Estimated by a model fitted to DFT

| formula | system | theory | migration barrier [eV] |
|---|---|---|---|
| 4H-SiC | 0 state of vacancy-assisted W on Si sites (with V_Si) | ML-predicted r2SCAN | 5.38 |